Surrogate-model predictions

Within ML-predicted HSE06, Li replacing a Ti atom next to substitutional Mg on the Ti sublattice in anatase TiO2 is found to have a binding energy (attraction positive) for Li_Ti(0) + Mg_Ti(-2) → Li_Ti–Mg_Ti(-2) of 0.42 eV.